Estimates, from a fitted model

Typical ML-estimated Young's modulus of K3O4: 29.0 GPa
Typical ML-estimated Young's modulus of MgSrC2O6: 100 GPa